Rough figures, taken from calculations and perturbed at random

4H-SiC (P63mc), Mg_Si-O_C complex | approximate HSE06 | binding energy (Fermi level at mid-gap) 3.81 eV
monoclinic Ga2O3, nearest-neighbor pair of Zr substituting for Ga and substitutional Cl on the O sublattice | approximate HSE06 | binding energy of the pair in charge state +2 -0.74 eV
monoclinic HfO2, Zr replacing a Hf atom paired with the Hf vacancy | approximate HSE06 (remark: the host may rearrange around Zr_Hf–v_Hf(-1); the host may rearrange around v_Hf(-1)) | energy lowering upon pairing, Zr_Hf(0) + v_Hf(-1) → Zr_Hf–v_Hf(-1) 0.36 eV
Si-I, Sn on the Si site next to interstitial Fe | approximate HSE06 | binding energy of the neutral pair 0.49 eV
wurtzite GaN, complex of an interstitial Be atom and In occupying one Ga site at nearest-neighbour separation | approximate HSE06 | binding energy (positive if they attract) (In_Ga(0) + Be_i(+2) → In_Ga–Be_i(+2)) 0.17 eV